Crystal, Symmetry, System, Functional, Remark, Result
LiTlThTe3, #63, "Vac_Li, in the growth that favours it most", ML-r²SCAN+rVV10 with HSE06 band edges, further charges may be stable, defect formation energy E^f for a mid-gap Fermi level 0.11 eV
amorphous In69Te9S22, -, -, ML-r²SCAN+rVV10, a learned potential made the glass, elastic modulus 38.9 GPa